Approximate values from a learned model (not calculations).

crystal & symmetry & functional & result \\
\hline
Sc2Cr3Mn & Imm2 & ML-DFT (r2SCAN) & volume 17 Å^3/atom \\
FrKB2Cl8 & R-3 & ML-r2SCAN shifted to the HSE06 gap + SOC & refractive index n (λ = 589 nm) 1.7 \\
Sr2Pd2Al & C2/m & ML-DFT (r2SCAN) & shear wave velocity 1.9 km s⁻¹ \\
Y3Pd4Si4 & Immm & ML-DFT (r2SCAN) & lowest-energy plasmon 16 eV \\